Machine-learning estimates, not calculations

Task: estimate the ML-r2SCAN+rVV10 result for C2/c BiVO4(010) on Pa-3 MgTe2(100).
Answer: ideal work of separation (W_sep) 0.86 J/m²

Q: What does ML-r2SCAN+rVV10 give for RbI(110) [Fm-3m] on HfO2(110) [Pca2_1]?
A: The ideal work of separation (W_sep) is 0.74 J/m².

Q: What does ML-r2SCAN+rVV10 give for NiGe(001) [Pnma] on Sr2NI(0001) [R-3m] (remark: this method failed a lab check: work of separation)?
A: The ideal work of separation (W_sep) is 0.25 J/m².

Task: estimate the ML-r2SCAN+rVV10 result for CoAl(110) [Pm-3m] on NbIr(100) [P4/mmm].
Answer: ideal work of separation (W_sep) 5.04 J/m²

Q: What does ML-r2SCAN+rVV10 give for AuSn(10-11) [P6_3/mmc] on YSe(100) [Fm-3m]?
A: The ideal work of separation (W_sep) is 1.35 J/m².

Q: What does ML-r2SCAN+rVV10 give for HfIr3(100) [Pm-3m] on Si3Ge(110) [P-4m2] [diamond structure (100)] (remark: this method failed a lab check: work of separation)?
A: The ideal work of separation (W_sep) is 5.27 J/m².

Task: estimate the ML-r2SCAN+rVV10 result for YH2(110) [Fm-3m] on Mo2C(010) [Pbcn].
Answer: ideal work of separation (W_sep) 2.81 J/m²

Q: What does ML-r2SCAN+rVV10 give for P6/mmm LaCu2(0001) on Pm-3n Nb3Sn(100)?
A: The ideal work of separation (W_sep) is 3.36 J/m².

Task: estimate the ML-r2SCAN+rVV10 result for the Ni(111)–TeO2(101) (paratellurite structure) interface (remark: this method failed a lab check: a work of adhesion's change between two substrates).
Answer: separation work 1.36 J/m²

Q: What does ML-r2SCAN+rVV10 give for Pm-3m TiTc(110) on Pm-3n Mo3Ga(110)?
A: The ideal work of separation (W_sep) is 4.89 J/m².

Q: What does ML-r2SCAN+rVV10 give for Zr3AlN(010) [Cmcm] on NbGe2(0001) [P6_222]?
A: The ideal work of separation (W_sep) is 4.06 J/m².

Task: estimate the ML-r2SCAN+rVV10 result for R-3 La4Ti3O12(10-14) on P4/nmm LiOH(001).
Answer: ideal work of separation (W_sep) 0.64 J/m²

Task: estimate the ML-r2SCAN+rVV10 result for Au(100) [Fm-3m] on FeNi3(110) [Pm-3m].
Answer: ideal work of separation (W_sep) 3.39 J/m²

Q: What does ML-r2SCAN+rVV10 give for Pd(111) on MoSi-ended Mo3Si(001) (A15 structure) (remark: this method has passed no lab check, and failed one on pairs that react)?
A: The separation work is 4.56 J/m².

Q: What does ML-r2SCAN+rVV10 give for Ni5Ge3(100) [C2] on Ag3PS4(100) [Pmn2_1] (remark: this method failed a lab check: work of separation)?
A: The ideal work of separation (W_sep) is 1.97 J/m².

Task: estimate the ML-r2SCAN+rVV10 result for K(110) [Im-3m] on Ni3Si(110) [Pm-3m].
Answer: ideal work of separation (W_sep) 1.24 J/m²

Q: What does ML-r2SCAN+rVV10 give for LaGaO3(100) [Pnma] on GeSe(001) [Pnma]?
A: The ideal work of separation (W_sep) is 0.41 J/m².

Task: estimate the ML-r2SCAN+rVV10 result for Y2C(0001) [R-3m] on FeAl3Si2(100) [Pbcn].
Answer: ideal work of separation (W_sep) 2.48 J/m²

Q: What does ML-r2SCAN+rVV10 give for TaNi3(100) [Pmmn] on Nb4N5(100) [I4/m]?
A: The ideal work of separation (W_sep) is 2.95 J/m².

Task: estimate the ML-r2SCAN+rVV10 result for ScGe(010) [Cmcm] on SrAgP(10-10) [P6_3/mmc] (remark: this method failed a lab check: work of separation).
Answer: ideal work of separation (W_sep) 1.02 J/m²

Task: estimate the ML-r2SCAN+rVV10 result for C2/c CaAl4O7(100) on C2/c ZnSiO3(100).
Answer: ideal work of separation (W_sep) 1.63 J/m²

Q: What does ML-r2SCAN+rVV10 give for Pm-3m NdCd(100) on Pnnm NiSb2(010)?
A: The ideal work of separation (W_sep) is 2.72 J/m².

Q: What does ML-r2SCAN+rVV10 give for P63/mmc Re(0001) on R-3m Sb(0001)?
A: The ideal work of separation (W_sep) is 1.87 J/m².

Task: estimate the ML-r2SCAN+rVV10 result for Ta3B2(111) [P4/mbm] on PdGe(101) [Pnma].
Answer: ideal work of separation (W_sep) 3.49 J/m²